Within ML-r2SCAN+rVV10, amorphous Ge44Te41S15 (remark: a learned potential made the glass) is found to have a gravimetric density of 5.00 g/cc. Within ML-r2SCAN with hybrid band edges, a Sc0.5La0.5O0.91N0.39/GaN stack (remark: a learned potential made the glass; this method failed a lab check) is found to have a conduction band offset (barrier for electrons) of 1.02 eV. A (01-15)-oriented surface of MgY4O8 in R-3m, #166 (from the bulk band edges) was studied in ML-r2SCAN+U, where its E_vac − E_VBM equals 5.74 eV. A substitutional La impurity at the Ca site (La_Ca) in CaSc2TiO6 in R3, #146 (growth conditions most conducive to defect formation) was studied in ML-r2SCAN with HSE06 band edges (remark: further charges may be stable), where its formation energy with the Fermi level at midgap equals -0.76 eV. Within ML-r2SCAN with HSE06 band edges, a substitutional Na impurity at the Sr site (Na_Sr) in Sr2NbN3 in C2/c, #15 (remark: further charges may be stable) is found to have a (0/−1) thermodynamic transition level above the valence band edge of 0.44 eV. Within ML-r2SCAN with HSE06 band edges, a substitutional N impurity at the Se site (N_Se) in Cu2ZnGeSe2O2 in Pmn2_1, #31 (remark: further charges may be stable) is found to have a (0/−1) thermodynamic transition level above the valence band edge of 0.30 eV. The (21-31) surface of Lu3Cu2Sb3S14 in R-3m was studied in ML-DFT (r2SCAN), where its specific surface energy equals 0.31 J/m2. Within ML-r2SCANh, Ti5WO13 in P-1, #2 is found to have an estimated energy gap of 3.17 eV. the SiO2(100) (P4_12_12)/monoclinic HgCdO2(100) interface was studied in ML-r2SCAN+rVV10 (remark: this method failed a lab check), where its W_sep equals 2.07 J/m2. The neutral Ho vacancy (V_Ho) in NdHo2NiSb2 in I4/mmm, #139 (at the Ho-rich extreme) was studied in ML-r2SCAN+rVV10, where its energy of formation equals 2.30 eV. Within ML-DFT (r2SCAN), SrPd3Si in I4mm is found to have a B0 of 105 GPa. Within an ML model of a dielectric-dependent hybrid with spin–orbit coupling, Sr0.5Pb0.5HfO3/SrZrO3 on LaScO3(001) (remark: this method failed a lab check) is found to have a VBM of Sr0.5Pb0.5HfO3 relative to SrZrO3 of 1.28 eV.